Estimated by a model fitted to DFT

| Crystal | Method | Remark | Ideal work of separation [J m-2] |
|---|---|---|---|
| MnAl(001) [P4/mmm]/PtSi(011) [Pnma] stack | estimated r²SCAN+rVV10 | - | 3.03 |
| Mo(110) [Im-3m]/Tl2PtCl6(110) [Fm-3m] stack | estimated r²SCAN+rVV10 | this method failed a lab check: work of separation | 1.89 |
| Re(0001)/Si2N2O(010) | estimated r²SCAN+rVV10 | this method failed its lab check | 2.57 |
| CuMnAs(100) [P4/nmm]/Ca2AsI(0001) [R-3m] stack | estimated r²SCAN+rVV10 | this method failed a lab check: work of separation | 0.49 |
| Nb5Si3(101) [I4/mcm]/NbIr(101) [P4/mmm] stack | estimated r²SCAN+rVV10 | - | 4.55 |
| Mo(110) on PtSi(210) (MnP structure) | estimated r²SCAN+rVV10 | this method has passed no lab check, and failed one on pairs that react | 3.61 |
| InP(100) [F-43m]/FeS2(100) [Pa-3] stack | estimated r²SCAN+rVV10 | - | 1.03 |
| Ta(110)/Ta3N5(011) | estimated r²SCAN+rVV10 | this method failed its lab check | 2.94 |